orthorhombic C5H9N2O8Au [C222_1] by ML-HSE → estimated band-gap energy 4.60 eV
Y(0001) on Al2O3(100) (β-gallia structure) by ML-r2SCAN+rVV10 with HSE06 band edges → ΦBn 1.43 eV
hexagonal ScRuSi [P-62m] by ML-r²SCAN → intraband plasma frequency 2.66 eV
PtCu8 [P42/m] by ML-r2SCAN, quasi-harmonic to first order → direction-averaged linear expansion coefficient αL(300 K) computed with the r2SCAN functional 13.8 10⁻⁶/K
Ba2TiAs3 [Cmcm], (130) surface by ML-r2SCAN+rVV10 → specific surface energy 0.69 J m-2
tetragonal Zr2InSb2 [P4/mbm] by ML-r2SCAN, quasi-harmonic to first order → direction-averaged linear expansion coefficient αL(300 K) computed with the r2SCAN functional 12.4 10⁻⁶/K
rhombohedral Sb2Te3(0001) with a hexagonal CuI(0001)A overlayer by ML-r2SCAN+rVV10 with HSE06 band edges → barrier height for holes going from the film to the substrate -0.04 eV
Mg3CrO4(SO4)2 [I41/amd] by ML-GGA-PBEsol → modulus of rigidity 38.7 GPa
glassy Si-N-H (35 at.% N and 24 at.% H, balance Si, 2.563 g/cm3) by ML-r2SCAN+rVV10 (remark: a learned potential made the glass) → formation energy -0.59 eV/atom
VP/Si(110) Schottky junction by ML-r2SCAN with HSE06 band edges (remark: this method failed a lab check) → ΦBn 0.51 eV
cubic ordered Hf0.5Zr0.5V [Fm-3m], (111) surface by ML-r²SCAN → WF 3.42 eV
interface between MgNi and amorphous ZrO2 by ML-r²SCAN (remark: a learned potential made the glass) → ideal work of separation with unrelaxed surfaces 2.06 J m-2
Li in Pd at 650 K by ML-r²SCAN → free energy of grain boundary segregation -0.01 eV
trigonal Na3Hg2CdTi3Ta3O18 [P3m1] by ML-DD-r2SCANH with spin-orbit coupling → estimated band-gap energy 3.62 eV
Sr7Y8ZrO22 [Pm] by ML-r²SCAN → static relative permittivity 21.0
tetragonal Be3BAs4 [I-42m] by ML-r²SCAN → estimated band-gap energy 0.00 eV
glassy Hf0.4Ti0.28Si0.2La0.12O1.94 by ML-r2SCAN+rVV10 (remark: a learned potential made the glass) → formation energy -3.47 eV/atom
triclinic Ba5GdYAl(FeNO2)(FeO3)5 [P1] by ML-r²SCAN → bulk modulus B0 104 GPa
HfNi2Ga/InAlP2(001) Schottky junction by ML-r2SCAN with HSE06 band edges (remark: this method failed a lab check) → ΦBn 0.99 eV
monoclinic CeAgBiSe2S3 [Pm] by ML-r2SCAN+rVV10 → bulk modulus B0 45.7 GPa
glassy aluminum hafnium oxynitride (Hf/(Al+Hf) = 0.27, N/(N+O) = 0.11) by ML-r2SCAN+rVV10 (remark: a learned potential made the glass) → formation energy -3.13 eV/atom
tetragonal AlZnFe2Ni5 [P4/mmm] by ML-r²SCAN → estimated band-gap energy 0.00 eV
triclinic ordered GeSe0.25S0.75 [P-1], missing Se atom (v_{Se}), at the chemical potential limit most favorable to the defect by ML-r2SCAN+rVV10 with HSE06 band edges (remark: further charges may be stable) → ΔHf (EF = E_VBM + Eg/2) 1.85 eV
orthorhombic Ag5Rh5La [Cmcm] by ML-r²SCAN → estimated band-gap energy 0.00 eV